Learned estimates of DFT results for real and hypothetical materials (not simulated directly)

Calculations on Ag$_{2}$TlCsCl$_{4}$ (#23) with ML-r²SCAN with spin–orbit coupling yield an α (VB spin splitting) of 0.075 eV Å.
Calculations on Na4CeW4O16 (I41/a) with ML-r²SCAN with spin–orbit coupling yield an α (VB spin splitting) of 0.000 eV Å.
With ML-r²SCAN with spin–orbit coupling, we obtain for C12H8Cu3N14O6 (P-1) an α (VB spin splitting) of 0.000 eV Å.
Calculations on C$_{14}$H$_{11}$NO$_{4}$ (#15) with ML-r²SCAN with spin–orbit coupling yield an α (VB spin splitting) of 0.000 eV Å.
With ML-r²SCAN with spin–orbit coupling, we obtain for ScF3 (Im-3) an α (VB spin splitting) of 0.000 eV Å.
Calculations on Hg$_{3}$O$_{2}$F$_{2}$ (#14) with ML-r²SCAN with spin–orbit coupling yield an α (VB spin splitting) of 0.000 eV Å.
With ML-r²SCAN with spin–orbit coupling, we obtain for Ge$_{6}$H$_{7}$NO$_{3}$ (#11) an α (VB spin splitting) of 0.000 eV Å.
Calculations on In$_{3}$YS$_{6}$ (#11) with ML-r²SCAN with spin–orbit coupling yield an α (VB spin splitting) of 0.000 eV Å.
Calculations on PaK$_{3}$Si$_{2}$O$_{8}$ (#164) with ML-r²SCAN with spin–orbit coupling yield an α (VB spin splitting) of 0.000 eV Å.
Calculations on VRbNa$_{2}$O$_{4}$ (#11) with ML-r²SCAN with spin–orbit coupling yield an α (VB spin splitting) of 0.000 eV Å.
With ML-r²SCAN with spin–orbit coupling, we obtain for Sn$_{3}$Ga$_{4}$Zn$_{14}$Sr$_{7}$O$_{33}$ (#71) an α (VB spin splitting) of 0.000 eV Å.
With ML-r²SCAN with spin–orbit coupling, we obtain for AlF$_{3}$ (#204) an α (VB spin splitting) of 0.000 eV Å.
With ML-r²SCAN with spin–orbit coupling, we obtain for BaGeF$_{6}$ (#166) an α (VB spin splitting) of 0.000 eV Å.
With ML-r²SCAN with spin–orbit coupling, we obtain for InErLa$_{2}$O$_{6}$ (#14) an α (VB spin splitting) of 0.000 eV Å.
With ML-r²SCAN with spin–orbit coupling, we obtain for CsHTe$_{2}$O$_{6}$F$_{2}$ (#15) an α (VB spin splitting) of 0.000 eV Å.
Calculations on monoclinic KRb3Cs2F6 (C2/m) with ML-r²SCAN with spin–orbit coupling yield an α (VB spin splitting) of 0.000 eV Å.
Calculations on LuF$_{3}$ (#167) with ML-r²SCAN with spin–orbit coupling yield an α (VB spin splitting) of 0.000 eV Å.
Calculations on VMg$_{2}$N$_{3}$ (#62) with ML-r²SCAN with spin–orbit coupling yield an α (VB spin splitting) of 0.000 eV Å.
Calculations on PbKIF$_{2}$ (#63) with ML-r²SCAN with spin–orbit coupling yield an α (VB spin splitting) of 0.000 eV Å.
With ML-r²SCAN with spin–orbit coupling, we obtain for La$_{2}$O$_{6}$S (#142) an α (VB spin splitting) of 0.000 eV Å.
Calculations on Sr3B2P4 (C2/c) with ML-r²SCAN with spin–orbit coupling yield an α (VB spin splitting) of 0.000 eV Å.
Calculations on AlAgCs$_{2}$F$_{6}$ (#225) with ML-r²SCAN with spin–orbit coupling yield an α (VB spin splitting) of 0.000 eV Å.
Calculations on Al$_{2}$CaTeO$_{6}$ (#15) with ML-r²SCAN with spin–orbit coupling yield an α (VB spin splitting) of 0.000 eV Å.
Calculations on C$_{2}$H$_{6}$Br$_{3}$CrSe (#63) with ML-r²SCAN with spin–orbit coupling yield an α (VB spin splitting) of 0.000 eV Å.
Calculations on Ba$_{2}$NaClO$_{6}$ (#225) with ML-r²SCAN with spin–orbit coupling yield an α (VB spin splitting) of 0.000 eV Å.
Calculations on TaAcS$_{4}$ (#15) with ML-r²SCAN with spin–orbit coupling yield an α (VB spin splitting) of 0.000 eV Å.
Calculations on MgSbS$_{2}$ (#62) with ML-r²SCAN with spin–orbit coupling yield an α (VB spin splitting) of 0.000 eV Å.
Calculations on Rb2HgBr4 (I-42d) with ML-r²SCAN with spin–orbit coupling yield an α (VB spin splitting) of 0.087 eV Å.
With ML-r²SCAN with spin–orbit coupling, we obtain for La2Si2O7 (P1) an α (VB spin splitting) of 0.068 eV Å.
With ML-r²SCAN with spin–orbit coupling, we obtain for Cd$_{2}$O$_{2}$H$_{2}$ClF (#26) an α (VB spin splitting) of 0.097 eV Å.
With ML-r²SCAN with spin–orbit coupling, we obtain for Cu3InHfSe4 (P21/m) an α (VB spin splitting) of 0.000 eV Å.
Calculations on NaKRbF$_{3}$ (#11) with ML-r²SCAN with spin–orbit coupling yield an α (VB spin splitting) of 0.000 eV Å.